* Fm-3m TiN(100) on I4/mmm Ca2ZnN2(001): ML-r2SCAN+rVV10 (remark: this method failed a lab check) work of interfacial separation 1.00 J m-2
* Ba5Ta4O15 (0001)/GeS (100) heterostructure, fit 2: ML-r2SCAN+rVV10 with HSE06 band edges valence-band edge of Ba5Ta4O15 above that of GeS -1.67 eV
* amorphous 47SiO2–46ZrO2–7TiO2 (mol%): ML-r2SCAN (remark: a learned potential made the glass) static relative permittivity 10.9
* BaHgSe2 (Pmc21), Hg on Ba's site: ML-r2SCAN+rVV10 with HSE06 band edges (remark: further charges may be stable) E(0/-) - E_VBM 1.39 eV